Properties predicted by machine learning for possibly hypothetical materials (not first-principles results)

When Cu2CdGeTe4(001) covered by SrPd2(111) is calculated with ML-r2SCAN+rVV10 (remark: this method failed a lab check), the interfacial work of separation is 1.8 J/m2.
We ran ML-r2SCAN+rVV10 on P6/mmm NbAu2(11-20) on Imma Zn2SnO4(100) [spinel (110)] (remark: this method failed a lab check) and found that its interfacial work of separation is 2.3 J/m2.
When P63/m Si3N4(10-10) on P4/mbm RbAlF4(001) is calculated with ML-r2SCAN+rVV10 (remark: this method failed a lab check), the interfacial work of separation is 0.4 J/m2.
We ran ML-r2SCAN+rVV10 on ZrCoBi(110) covered by Pb2ZrTiO6(110) [perovskite (100)] (remark: this method failed a lab check) and found that its interfacial work of separation is 1.7 J/m2.
When Pm-3m HfRu(110) on P63/m Sr3GaN3(0001) is calculated with ML-r2SCAN+rVV10 (remark: this method failed a lab check), the interfacial work of separation is 2.3 J/m2.
When P63/mmc SrIn2P2(10-10) on Pm-3m BaZrO3(100) is calculated with ML-r2SCAN+rVV10 (remark: this method failed a lab check), the interfacial work of separation is 0.8 J/m2.
When SrTe(100) covered by PtAs2(100) is calculated with ML-r2SCAN+rVV10 (remark: this method failed a lab check), the interfacial work of separation is 0.7 J/m2.
We ran ML-r2SCAN+rVV10 on Si(111) covered by Pd3Sn(111) (remark: this method failed a lab check) and found that its interfacial work of separation is 3.0 J/m2.